P21/m V2O5(001) on Fm-3m RbI(100) by ML-r2SCAN+rVV10 (remark: this method failed a lab check) -> interfacial work of separation 0.24 J/m2
P6₃/mmc thallium(10-11)/P6₃/mmc molybdenum diselenide (0001) interface by ML-r2SCAN+rVV10 (remark: this method failed a lab check) -> interfacial work of separation 0.45 J/m2
I4/mcm Ta₂Ni(211)/F-43m titanium cobalt antimonide (110) interface by ML-r2SCAN+rVV10 (remark: this method failed a lab check) -> interfacial work of separation 3.97 J/m2
Pm-3m Ni3Si(110) on I4/mmm Ba2ZrS4(110) by ML-r2SCAN+rVV10 (remark: this method failed a lab check) -> interfacial work of separation 1.98 J/m2
P4/nmm CuMnAs(001) on F-43m GaSb(110) by ML-r2SCAN+rVV10 (remark: this method failed a lab check) -> interfacial work of separation 1.90 J/m2
Fm-3m sodium chloride (100)/P6₃mc cadmium bromide (0001) [4H polytype] interface by ML-r2SCAN+rVV10 (remark: this method failed a lab check) -> interfacial work of separation 0.16 J/m2
P-3m1 tantalum hemicarbide (10-10)/I-42d copper indium sulfide (101) interface by ML-r2SCAN+rVV10 (remark: this method failed a lab check) -> interfacial work of separation 3.35 J/m2
Fd-3m LuIr₂(111)/P4₂/mnm cobalt(II) fluoride (100) interface by ML-r2SCAN+rVV10 (remark: this method failed a lab check) -> interfacial work of separation 2.46 J/m2